Estimates for ideal, clean interfaces

According to ML-estimated r²SCAN+rVV10, orthorhombic Cr3C2(001) on a tetragonal Cr5B3(101) substrate has a work of separation of 5.68 J/m².
According to ML-estimated r²SCAN+rVV10, orthorhombic Te2SO7(010) on a cubic CaTe(100) substrate has a work of separation of 0.25 J/m².
According to ML-estimated r²SCAN+rVV10, tetragonal MoSi2(101) on a cubic SrZrO3(100) substrate (remark: this method failed a lab check: work of separation) has a work of separation of 1.84 J/m².
At the ML-estimated r²SCAN+rVV10 level, rhombohedral KNdS2(0001) on a cubic Na2Se(111) substrate shows a work of separation of 0.45 J/m².
According to ML-estimated r²SCAN+rVV10, tetragonal BaO2(001) on a tetragonal BaHI(001) substrate has a work of separation of 0.21 J/m².
At the ML-estimated r²SCAN+rVV10 level, P4/nmm TmOI(001) on F-43m BeTe(110) shows a work of separation of 0.19 J/m².
At the ML-estimated r²SCAN+rVV10 level, cubic LuPd(110) on a β-PbF2(110) substrate (remark: this method failed a lab check: work of separation) shows a work of separation of 1.78 J/m².
According to ML-estimated r²SCAN+rVV10, orthorhombic CaTiO3(100) on a cubic SrTiO3(110) substrate has a work of separation of 2.76 J/m².
At the ML-estimated r²SCAN+rVV10 level, hexagonal NbN(10-10) on an orthorhombic Sr2PdO3(001) substrate (remark: this method failed a lab check: work of separation) shows a work of separation of 0.78 J/m².
According to ML-estimated r²SCAN+rVV10, P6/mmm ThIr5(0001) on R-3m Ba3Nb2O8(0001) (remark: this method failed a lab check: work of separation) has a work of separation of 0.72 J/m².
At the ML-estimated r²SCAN+rVV10 level, D022 NbGa3(112) on an orthorhombic Rh2O3(100) substrate (remark: this method failed a lab check: work of separation) shows a work of separation of 3.12 J/m².
At the ML-estimated r²SCAN+rVV10 level, fcc Cu(100) on a MoSi2-type TaNi2(112) substrate shows a work of separation of 3.5 J/m².
At the ML-estimated r²SCAN+rVV10 level, bcc Li(110) on a bcc V(100) substrate shows a work of separation of 1.92 J/m².
At the ML-estimated r²SCAN+rVV10 level, I4/mcm Fe2B(101) on Im-3m Ra(100) shows a work of separation of 1.58 J/m².
According to ML-estimated r²SCAN+rVV10, cubic V3Sb(100) on a fcc Au(110) substrate has a work of separation of 3.14 J/m².
According to ML-estimated r²SCAN+rVV10, tetragonal WB(001) on a half-Heusler TmNiSb(100) substrate (remark: this method failed a lab check: work of separation) has a work of separation of 2.76 J/m².
At the ML-estimated r²SCAN+rVV10 level, hexagonal NiSb(10-10) on a rhombohedral NaLuS2(10-14) substrate (remark: this method failed a lab check: work of separation) shows a work of separation of 0.42 J/m².
At the ML-estimated r²SCAN+rVV10 level, orthorhombic BiTi8O7(010) on a fcc Cu(100) substrate shows a work of separation of 2.24 J/m².
According to ML-estimated r²SCAN+rVV10, Sn(100) on top of anti-CdI2-structured Nb2C(01−12) (remark: this method has passed no lab check, and failed one on pairs that react) has a work of separation of 2.46 J/m².
At the ML-estimated r²SCAN+rVV10 level, tetragonal CuAl2(101) on a hexagonal MoN(10-11) substrate shows a work of separation of 2.98 J/m².
At the ML-estimated r²SCAN+rVV10 level, Pm-3m ZrRh3(100) on Fm-3m ThGe(100) shows a work of separation of 3.87 J/m².
According to ML-estimated r²SCAN+rVV10, rhombohedral Ba3As2O8(01-12) on a sulvanite-type Cu3VSe4(110) substrate has a work of separation of 1 J/m².
At the ML-estimated r²SCAN+rVV10 level, tetragonal TiGa3(101) on a rhombohedral Al2O3(01-12) substrate (remark: this method failed a lab check: work of separation) shows a work of separation of 1.14 J/m².
At the ML-estimated r²SCAN+rVV10 level, P42/mnm IrO2(100) on Pnma TiSi(110) shows a work of separation of 4.44 J/m².
At the ML-estimated r²SCAN+rVV10 level, F-43m ScNiSb(110) on R-3c NdAlO3(11-20) shows a work of separation of 1.41 J/m².
According to ML-estimated r²SCAN+rVV10, cubic Ca(111) on an α-Ga(100) substrate has a work of separation of 1.93 J/m².
According to ML-estimated r²SCAN+rVV10, hexagonal Be(0001) on a hexagonal Zr5Si3(0001) substrate has a work of separation of 3.01 J/m².
According to ML-estimated r²SCAN+rVV10, B2 TbMg(110) on a B2 VTc(111) substrate has a work of separation of 3.21 J/m².
According to ML-estimated r²SCAN+rVV10, monoclinic NbSb2(001) on an orthorhombic Nb3B4(001) substrate has a work of separation of 4.01 J/m².
According to ML-estimated r²SCAN+rVV10, P63/mmc Zr(10-10) on Cmcm ZrSi2(001) has a work of separation of 3.43 J/m².
At the ML-estimated r²SCAN+rVV10 level, B2 HoRh(100) on a hexagonal AlN(10-10) substrate (remark: this method failed a lab check: work of separation) shows a work of separation of 2.63 J/m².
At the ML-estimated r²SCAN+rVV10 level, Nb(110) on top of olivine-structured BeAl2O4(101) (remark: this method failed a lab check: a work of adhesion's change between two substrates) shows a work of separation of 2.08 J/m².